Output of a DFT surrogate for known or invented materials (not first-principles results).

When C8H12Br4 (P21/c) is calculated with ML-DFT-HSE06, the predicted electronic band gap Eg with SOC included is 5.62 eV.
When SrCu5Ga7 (Imm2) is calculated with ML-DFT-r2SCAN, the highest plasma frequency ωp in any direction is 5.65 eV.
We ran ML-DFT-r2SCAN on Ta4N3 (No. 129) and found that its density of states at the Fermi energy is 0.337 per eV per atom.
We ran ML-r2SCAN+rVV10 on amorphous 91HfO2-9MgO (mol%) (remark: a learned potential made the glass) and found that its mean nearest-neighbour bond distance is 2.101 Å.